Estimates, from a fitted model

# ML-estimated nanoindentation hardness [GPa]; ML-estimated Debye temperature [K]; ML-estimated thermal conductivity [W/mK]
ErNiN2 is 10.2 408 14
Zr5Br4 (P21/c) is 3.04 238 1.8
CaCd(GeO3)2 is 5.9 416 4.4
Fe0.4Zr0.6B2 is 21.9 840 36
Mo0.4Pd0.6 is 3.80 376 34
Zr17Ge31 is 6.4 411 17
CsNa4Sr3La3S10 is 1.96 264 1.3
MnTi is 5.2 434 23
HBrO3 is 1.77 247 1.5
Ag9NdSe6 is 0.83 164 0.28
Ag0.85Ca0.15 is 1.71 225 120
Cs3N is 0.68 86.5 0.77
MgCu3Pd4O12 (Im-3) is 9.5 438 5.8
Yb5Ni4Si10 (P4/mbm) is 7.2 340 16
LiAl7S11 is 4.20 425 2.5
LiB6 is 27.8 1141 48
YRh3Si (Pm-3m) is 5.8 360 17
SrTi5BeO12 is 8.3 582 2.3
Ta8Sr5 is 2.56 176 14
BiSi3Sn4 is 3.01 231 14
Pt1.969Ir0.012Fe1.03Ni0.962Cu0.027 is 2.94 308 45
CdSbTe is 1.60 160 1.2
Hf3NbN4 (Cmmm) is 22.3 478 30
Mg3Ta2O2F12 is 4.79 381 2.2
B3H is 16.0 985 34
NbWGa2 is 4.73 344 20
TaNb0.75Sc0.25VMoW is 6.0 310 32
Ti9Ge4 is 10.6 469 13
Nb8.8Co4.2 is 8.4 347 15
Ta0.86V0.14C is 35.5 602 25
In7Co3 is 3.91 283 12
Ta0.92As0.97Sb0.03 is 6.1 377 8